Estimates for ideal, clean interfaces

At the surrogate r2SCAN+rVV10 level, Pm-3m SrTl(110) on P4/mmm BaNb4O6(001) shows an ideal work of separation (W_sep) of 1.17 J/m².

At the surrogate r2SCAN+rVV10 level, a film of tetragonal MoO2(101) on Ta2B(101) shows an ideal work of separation (W_sep) of 4.02 J/m².

At the surrogate r2SCAN+rVV10 level, a film of PdHg(101) on IrO2(100) shows an ideal work of separation (W_sep) of 1.4 J/m².

According to surrogate r2SCAN+rVV10, a film of TiAl(101) on Zr5Al3C(0001) has an ideal work of separation (W_sep) of 3.17 J/m².

At the surrogate r2SCAN+rVV10 level, Fm-3m Ca(110) on Pnma CoB(210) shows an ideal work of separation (W_sep) of 2.62 J/m².

At the surrogate r2SCAN+rVV10 level, a film of Fe(110) on LaZn5(11-21) shows an ideal work of separation (W_sep) of 3.15 J/m².

According to surrogate r2SCAN+rVV10, P42/mnm IrO2(100) on Pnna BiTaO4(010) (remark: this method failed a lab check: work of separation) has an ideal work of separation (W_sep) of 0.63 J/m².

According to surrogate r2SCAN+rVV10, R-3m RbTmO2(10-14) on Fm-3m ZrO2(110) has an ideal work of separation (W_sep) of 1.52 J/m².

According to surrogate r2SCAN+rVV10, a film of SmRh(100) on LaSb(100) has an ideal work of separation (W_sep) of 2.24 J/m².

At the surrogate r2SCAN+rVV10 level, a film of ZnCr2O4(100) on AlInP2(001) [zincblende (100)] shows an ideal work of separation (W_sep) of 2.19 J/m².

According to surrogate r2SCAN+rVV10, a film of NiFe2O4(100) [spinel (110)] on Rb2Se(110) has an ideal work of separation (W_sep) of 1.15 J/m².

At the surrogate r2SCAN+rVV10 level, a film of Cu2SnTe3(121) on Ti(0001) shows an ideal work of separation (W_sep) of 2.59 J/m².